# Output of a DFT surrogate for real and hypothetical materials

Sr5CaGaF15 (No. 2); ML-r2SCAN meta-GGA; shear modulus G: 32.7 GPa
ZrSc5Mn3Ni5 (No. 1); ML-r2SCAN meta-GGA; shear modulus G: 43.1 GPa
Ba15Ta10Be2Cu3O45 (P21); ML-r2SCAN meta-GGA; shear modulus G: 64 GPa
Y4PdIn (No. 123); ML-r2SCAN meta-GGA; shear modulus G: 29.5 GPa
SrAg2SiSe4 (No. 23); ML-r2SCAN+rVV10; shear modulus G: 17.0 GPa
AgC4N3 (No. 166); ML-r2SCAN+rVV10; shear modulus G: 5.7 GPa
ThMo2Ge2C (No. 127); ML-r2SCAN meta-GGA; shear modulus G: 96 GPa
La12Co6Zn (No. 204); ML-GGA-PBEsol; shear modulus G: 13.2 GPa
TiOsFe4Ni2 (No. 160); ML-r2SCAN meta-GGA; shear modulus G: 75 GPa
V2Ge4Ir3 (Pmma); ML-DFT-LDA; shear modulus G: 95 GPa
TaPd2Pt5 (No. 139); ML-r2SCAN meta-GGA; shear modulus G: 84 GPa
FrAlO2 (No. 227); ML-r2SCAN meta-GGA; shear modulus G: 44.8 GPa